# A fitted model's guesses for real and hypothetical materials

compound & symmetry & case & functional & remark & transition level above valence band (0/-1) [eV] \\
\hline
C$_{18}$H$_{12}$N$_2$O$_2$Pt & P2$_1$/c & N vacancy defect (VN) & ML-HSE & further charges may be stable & 2.39 \\
BS$_2$ & P2$_1$/c & F replacing S (FS) & ML-HSE & further charges may be stable & 1.65 \\
Sr$_6$CaZrB$_6$O$_{18}$ & R$\bar{3}$ & Sc replacing Zr (ScZr) & ML-DD-RSH-CAM & further charges may be stable & 2.14 \\
HfZnLa$_2$O$_6$ & P2$_1$/c & Hf on the Zn site (HfZn) & ML-DD-RSH-CAM & further charges may be stable & 6.03 \\
CdZnTe2 & P3m1 & N on Te's site & ML-r2SCAN+rVV10 with HSE06 band edges & further charges may be stable & 0.07 \\
AlLaO$_3$ & P6$_3$/mmc & Mg replacing La (MgLa) & ML-r2SCAN with HSE06 band edges & further charges may be stable & 0.85 \\
Lu$_4$GeO$_8$ & C2/m & Ge vacancy defect (VGe) & ML-r2SCAN with HSE06 band edges & further charges may be stable & 1.47 \\
ZnCu$_2$GeS$_4$ & I$\bar{4}$2m & Ag replacing Zn (AgZn) & ML-HSE & further charges may be stable & 0.12 \\